Task: estimate the ML-HSE06+SOC result for SiGe (65.625% Ge)/SiGe (46.875% Ge) on Si0.75Ge0.25(001) (remark: this method failed a lab check).
Answer: conduction-band offset (second layer minus the first layer) -0.1 eV

Q: What does ML-HSE06+SOC give for In0.375Al0.375Ga0.25As/AlAs0.1875P0.8125 on In0.125Ga0.875As(001) (remark: this method failed a lab check)?
A: The conduction-band offset (second layer minus the first layer) is -0.3 eV.

Task: estimate the ML-HSE06+SOC result for MgSe/GaAsSb (93.75% Sb) on GaSb(001) (remark: this method failed a lab check).
Answer: conduction-band offset (second layer minus the first layer) -0.4 eV

Q: What does ML-HSE06+SOC give for CdTe/CdSTe (87.5% Te) on Zn0.125Cd0.875Se(001) (remark: this method failed a lab check)?
A: The conduction-band offset (second layer minus the first layer) is -0.2 eV.

Q: What does ML-HSE06+SOC give for Ge/SiGe (62.5% Ge) on Si0.625Ge0.375(001) (remark: this method failed a lab check)?
A: The conduction-band offset (second layer minus the first layer) is -0.2 eV.

Q: What does ML-HSE06+SOC give for In0.375Ga0.625As/Zn0.9375Mg0.0625Se on GaAs(001) (remark: this method failed a lab check)?
A: The conduction-band offset (second layer minus the first layer) is 0.5 eV.

Task: estimate the ML-HSE06+SOC result for InAs/In0.5Ga0.5As0.9375Sb0.0625 on GaSb(001) (remark: this method failed a lab check).
Answer: conduction-band offset (second layer minus the first layer) 0.1 eV

Task: estimate the ML-HSE06+SOC result for In0.3125Al0.3125Ga0.375P/AlAsSb (87.5% Sb) on In0.8125Ga0.1875P(001) (remark: this method failed a lab check).
Answer: conduction-band offset (second layer minus the first layer) 0.1 eV

Task: estimate the ML-HSE06+SOC result for InAs/Hg0.5Cd0.5Se0.625Te0.375 on GaSb(110) (remark: this method failed a lab check).
Answer: conduction-band offset (second layer minus the first layer) 0.1 eV

Q: What does ML-HSE06+SOC give for CdSTe (37.5% Te)/AlAs on GaAs0.5Sb0.5(001) (remark: this method failed a lab check)?
A: The conduction-band offset (second layer minus the first layer) is 0.6 eV.

Task: estimate the ML-HSE06+SOC result for GaAs/GaAsP (68.75% P) on In0.9375Ga0.0625P(110) (remark: this method failed a lab check).
Answer: conduction-band offset (second layer minus the first layer) 0.2 eV

Task: estimate the ML-HSE06+SOC result for In0.25Ga0.75As0.125P0.875/Al0.6875Ga0.3125As0.875P0.125 on GaAs(110) (remark: this method failed a lab check).
Answer: conduction-band offset (second layer minus the first layer) 0.1 eV